Machine-learning estimates, not calculations

Q: What does ML-predicted hybrid DFT (HSE06) give for Fe on Al's site next to interstitial Cu in alpha-Al2O3 (R-3c)?
A: The Eb ((Fe_{Al}–Cuᵢ)⁻¹ from Fe_{Al}⁻² + Cuᵢ⁺¹, energy released on pairing) is 2 eV.

Task: estimate the ML-hybrid DFT (HSE06) result for a pair made of a substitutional N atom and a substitutional Ti atom in Si (silicon) (remark: shallow levels aren't counted).
Answer: (0/−1) thermodynamic transition level above the valence band edge 0.7 eV

Task: estimate the ML-estimated hybrid DFT (HSE06) result for a pair made of As replacing O and Sr replacing Hf in baddeleyite-type hafnium oxide.
Answer: Eb (Fermi level at the conduction band minimum, energy released on pairing) -0.32 eV

Task: estimate the surrogate hybrid DFT (HSE06) result for Mo on Zr's site next to interstitial K in monoclinic ZrO2 (P21/c).
Answer: Eb ((Mo_{Zr}–Kᵢ)⁺² from Mo_{Zr}⁺¹ + Kᵢ⁺¹, energy released on pairing) -0.03 eV

Q: What does ML-hybrid DFT (HSE06) give for a pair made of Au replacing Si and a Cl interstitial in 4H-silicon carbide?
A: The Eb ((Au_{Si}–Clᵢ)⁻² from Au_{Si}⁻³ + Clᵢ⁺¹, energy released on pairing) is 2.45 eV.